Output of a DFT surrogate for possibly hypothetical materials.

| Formula | Symmetry | Theory | Result |
|---|---|---|---|
| Ba2TlPuO6 | I4/m | ML-r²SCAN | m*$_{DOS}$,h 5.9 m_e |
| CaNb$_{3}$In$_{2}$ | No. 123 | ML-r²SCAN | electrical resistivity times electron MFP 16.5 ×10⁻¹⁶ Ω m² |
| TiVGaGeC | Pnma | ML-r²SCAN | transverse sound velocity 3.91 km/s |
| Mg2Co4PC3 | P31 | ML-r²SCAN | ε″ (interband, 1.25 eV) 24.3 |